ScAuP2 (Pmmm) | ML-r²SCAN | intrinsic resistivity at 300 K 25 μΩ-cm
La2Al3Si (Pmm2) | ML-r²SCAN | intrinsic resistivity at 300 K 43 μΩ-cm
Nb2Al (P6/mmm) | ML-r²SCAN | intrinsic resistivity at 300 K 26 μΩ-cm
CaCu2In5 (Immm) | ML-r²SCAN | intrinsic resistivity at 300 K 14 μΩ-cm
GaZr2AsSeS (P-4m2) | ML-r²SCAN | intrinsic resistivity at 300 K 34 μΩ-cm
Eu6Zr3Pt4Rh6 (P63/mmc) | ML-PBEsol + SOC | intrinsic resistivity at 300 K 77 μΩ-cm
NiIr (Pm-3m) | ML-r²SCAN | intrinsic resistivity at 300 K 11 μΩ-cm
La5Al5Sn (P-6m2) | ML-r²SCAN | intrinsic resistivity at 300 K 112 μΩ-cm
Hf3Al4C6 (R-3m) | ML-r²SCAN | intrinsic resistivity at 300 K 35 μΩ-cm
CuPb3 (P1) | ML-r²SCAN | intrinsic resistivity at 300 K 51 μΩ-cm
GdGa3Fe3Pd (P-62m) | ML-PBEsol | intrinsic resistivity at 300 K 56 μΩ-cm
Ti4Se3N (Fm-3m) | ML-PBEsol | intrinsic resistivity at 300 K 108 μΩ-cm
La7Hf6Al3Co22 (Cm) | ML-r²SCAN | intrinsic resistivity at 300 K 155 μΩ-cm
Mg2PtAl (P63/mmc) | ML-PBEsol + SOC | intrinsic resistivity at 300 K 10 μΩ-cm
Na3Pd (Pnma) | ML-PBEsol | intrinsic resistivity at 300 K 20 μΩ-cm
Ca5AgZn4 (P4/mmm) | ML-PBEsol | intrinsic resistivity at 300 K 15 μΩ-cm